Calculated results with some random noise added

cubic Y2O3, N-on-O substitution and Ge substituting for Y on neighbouring sites by approximate HSE06 => binding energy of the -2 complex 0.49 eV
zinc-blende ZnSe, nitrogen at a selenium site paired with a zinc vacancy by approximate HSE06 (remark: the host may rearrange around N_Se–v_Zn(0); N_Se–v_Zn can rearrange into a lower defect) => E_B (neutral) 0.34 eV